Surrogate-model predictions

Calculations on a B atom occupying an Al site next to a K atom at an interstitial site in wurtzite AlN (P63mc) with ML-estimated HSE06 (remark: shallow levels aren't counted) yield a +2/+1 level relative to the VBM of 0.23 eV.
Calculations on Sn on the Ga site beside substitutional I on the N sublattice in wurtzite GaN with ML-HSE06 yield a binding energy associated with I_N(0) + Sn_Ga(+1) → I_N–Sn_Ga(+1) of 0.06 eV.
Calculations on the 1NN complex of substitutional Sr on the Zr site with a vacant Zr site in monoclinic ZrO2 with ML-HSE06 yield a binding energy, neutral complex from neutral partners of 1.67 eV.
With surrogate HSE06, we obtain for the Ag_B-C_B pair in hexagonal BN a pair binding energy (Ag_B(-1) + C_B(+1) → Ag_B–C_B(0)) of 1.95 eV.
With ML-estimated HSE06, we obtain for the Ge_La-Mn_i complex in hexagonal La2O3 (P-3m1) a neutral-state association energy of 2.12 eV.
Calculations on P at a site normally held by Se adjacent to F substituting for Se in 2H-WSe2 with ML-predicted HSE06 yield a Fermi-level-dependent binding energy at the conduction band's bottom of 0.13 eV.
Calculations on Sr on the La sublattice paired with the Se-on-O substitution at nearest-neighbour distance in rhombohedral LaAlO3 with ML-HSE06 yield a binding energy (positive if they attract) (between neutral defects) of 1.25 eV.
With ML-estimated HSE06, we obtain for Sn at a Si site paired with a V_Si vacancy in β-Si3N4 (remark: shallow levels aren't counted) a transition level above valence band (-4/-6) of 5.48 eV.